Estimates for ideal, clean interfaces

With estimated r²SCAN+rVV10, we obtain for Na(110) on a MgWO$_4$(110) substrate (remark: this method failed a lab check: work of separation) a work of separation of 1 J m⁻².